Estimated by a model fitted to DFT

ML-estimated HSE06 gives one Cu atom in place of a host Hf atom and an extra F atom between lattice sites side by side in monoclinic HfO2 (remark: shallow levels aren't counted) a location of ε(-3/-4) above the valence band edge of 3.47 eV.